Properties predicted by machine learning for materials that may not exist (not calculations)

ML-r2SCAN meta-GGA run on orthorhombic Au6V5Co (space group Immm, No. 71) finished: ε2^inter(1.25 eV) = 28.1
ML-r2SCAN+U run on monoclinic Al2CdCu2O6 (space group P21/c, No. 14) finished: T_ord (mean field) = 77 K
ML-r2SCAN meta-GGA run on orthorhombic PtIr2Cu2YbSr (space group Amm2, No. 38) finished: E = 140 GPa
ML-r2SCAN meta-GGA run on tetragonal InFeMn2 (space group P4mm, No. 99) finished: speed of sound (transverse waves) = 2.56 km s⁻¹
ML-r2SCAN+rVV10 shifted to the HSE06 gap run on tetragonal CdNa3OF3 (space group P4/mmm, No. 123) finished: optical absorption coefficient for vertical transitions at a wavelength of 589 nm = 0.0 per μm
ML-r2SCAN meta-GGA run on tetragonal Ga2RhRu (space group P4/mmm, No. 123) finished: ε2^inter(1.25 eV) = 10.2
ML-r2SCAN+rVV10 with HSE06 band edges run on P-3m1 SiTe2(01-11) on P43212 SiO2(101), fit 3 (remark: this method failed a lab check) finished: p-type Schottky barrier = 4.33 eV
ML-r2SCAN meta-GGA run on Y2Al7Fe5Ge2 (space group P4mm) finished: crystallographic density Dx = 5.19 g/cm^3
ML-r2SCAN meta-GGA run on cubic Au3Pt3IrBi4Zn (space group F-43m, No. 216) finished: speed of sound (transverse waves) = 1.21 km s⁻¹
ML-r2SCAN meta-GGA run on monoclinic Rb2CdF6 (space group P21/m, No. 11) finished: second-order elastic constant C33 = 47 GPa
ML-r2SCAN with spin–orbit coupling run on triclinic Ge14H11Cl2N (space group P-1, No. 2) finished: band gap Eg including spin-orbit coupling (r2SCAN) = 1.49 eV
ML-r2SCAN meta-GGA run on tetragonal Al2Cu3PdTi2 (space group P-4m2, No. 115) finished: unscreened free-electron (Drude) plasma energy = 3.54 eV
ML-r2SCAN meta-GGA run on orthorhombic Cu2Na4Te2S (space group Cmcm, No. 63) finished: IIR of the strongest band = 271 km/mol
ML-r2SCAN meta-GGA run on orthorhombic PtZnCdO4(010) surface (space group Imma, No. 74) finished: occupied surface-state energy referenced to the valence band top = 0.310 eV
ML-r2SCAN meta-GGA run on triclinic GaNi5Cr6 (space group P1, No. 1) (remark: probably metallic, and in good metals electrons carry most of the heat) finished: κ_min = 1.30 W/(m K)
ML-r2SCAN+U run on LuAlCr2In2O10 (space group Fd-3m) finished: zero-point vibrational energy = 69.2 meV/atom
ML-r2SCAN shifted to the HSE06 gap run on orthorhombic La2CaTe4 (space group Cmcm, No. 63) finished: estimated absorption onset relative to the band gap = 0.643 eV
ML-r2SCAN+rVV10 run on orthorhombic Al3GeP3H22 (space group Pmn21, No. 31) finished: atomic volume = 11.5 A^3/atom
ML-r2SCAN+rVV10 run on rhombohedral ScMgRbSe2S (space group R3m, No. 160) finished: atomic volume = 25.5 A^3/atom
ML-HSE06 hybrid DFT run on triclinic PdCu5Mg7O16(001) surface (space group P-1, No. 2), from the bulk band edges finished: E_vac − E_CBM = 5.42 eV
ML-r2SCAN meta-GGA run on orthorhombic SnMo2Ti3 (space group Cmmm, No. 65) finished: total solar absorptance of an opaque surface = 41.1 %
ML-r2SCAN meta-GGA run on NaAu3Pd (space group Cmcm) finished: ε2^inter(3 eV) = 9.1
ML-r2SCAN meta-GGA run on rhombohedral SnInPd4Ta2 (space group R-3m, No. 166) finished: reflectance at 450 nm = 45.3 %
ML-r2SCAN meta-GGA run on orthorhombic IrCuSm2O8 (space group Cmmm, No. 65) finished: Fermi-level DOS including spin-orbit effects = 0.248 per eV per atom
ML-r2SCAN meta-GGA run on trigonal Hg3AgCa2As4 (space group P-3m1, No. 164), neutral V(Ca) finished: vacancy-induced change in total magnetic moment = -0.001 Bohr magnetons
ML-r2SCAN meta-GGA run on KP4N7 (space group P21/m) finished: atomic volume = 11.9 A^3/atom
ML-r2SCAN+rVV10 run on monoclinic Mn2CdTe3(11-1) surface (space group Cc, No. 9) finished: estimated surface band gap = 1.72 eV
ML-HSE06 hybrid DFT run on In3AlP4 (space group I-42m) finished: estimated minimum direct band gap = 2.00 eV
ML-r2SCAN meta-GGA run on orthorhombic Au3AgPt2 (space group Amm2, No. 38) finished: ε2^inter(1.5 eV) = 21.5
ML-r2SCAN meta-GGA run on tetragonal ScCaSr (space group I4mm, No. 107) finished: minimum unscreened plasma frequency = 1.49 eV
ML-r2SCAN meta-GGA run on monoclinic LaAl2BiO6 (space group C2/c, No. 15) finished: spin-orbit-corrected cohesive energy E_coh = 5.83 eV per atom
ML-r2SCAN+rVV10 run on orthorhombic AuIn3TiSc2S6 (space group Pmm2, No. 25) finished: total density of states (TDOS) at EF = 0.147 per eV per atom